compound	space group	case	method	remark	(0/+) defect level above the top of the valence band [eV]
BaAl(BO3)F2	P-62c	O on F's site	ML-HSE06 hybrid DFT	further charges may be stable	1.6
Tl₂Ca₂US₆	C2/m, no. 12	S-on-Tl antisite defect	ML-r2SCAN+rVV10 with HSE06 band edges	further charges may be stable	0.7
TiO2	Pnnm	N on O's site	ML-HSE06 hybrid DFT	further charges may be stable	1.2
LiHgInF₆	P4₂nm, no. 102	vacancy on the F sublattice	ML-HSE06 hybrid DFT	further charges may be stable	3.6
zinc oxide (ZnO)	P6₃mc, no. 186	Al-for-Zn substitution	ML-r2SCAN with HSE06 band edges	further charges may be stable	2.4
Pb₃BiAuS₅	Cm, no. 8	Ba-for-Au substitution	ML-r2SCAN with HSE06 band edges	further charges may be stable	1.2
AgAuO₂	P2₁/c, no. 14	Sr-for-Ag substitution	ML-r2SCAN with HSE06 band edges	further charges may be stable	1.8
Li2O2	P63/mmc	interstitial H	ML-r2SCAN with HSE06 band edges	further charges may be stable	0.5
Ba₃Y₂O₆	I4/mmm, no. 139	Cl-for-O substitution	ML-HSE06 hybrid DFT	further charges may be stable	3.5
indium arsenide (InAs)	P6₃mc, no. 186	Co-for-In substitution	ML-r2SCAN+rVV10 with HSE06 band edges	further charges may be stable	0.0
B3 beryllium telluride	-	native Be interstitial	ML-r2SCAN with HSE06 band edges	further charges may be stable	1.8
BaGeTeO₆	P-6c2, no. 188	Cl-for-O substitution	ML-DD-RSH-CAM	further charges may be stable	5.4
Cd₂SnHfAs₄	I-4, no. 82	Dy-for-Cd substitution	ML-r2SCAN+rVV10 with HSE06 band edges	further charges may be stable; 4f levels left out	1.2
AgZn₂AlSe₄	I-42m, no. 121	Al-on-Zn antisite defect	ML-r2SCAN+rVV10 with HSE06 band edges	further charges may be stable	2.3
Ga₉Sb₇Se₉	P3m1, no. 156	Mn-for-Ga substitution	ML-HSE06 hybrid DFT	further charges may be stable	0.0
C18H6F6N2O4	P21/c	N vacancy	ML-HSE06 hybrid DFT	further charges may be stable	0.2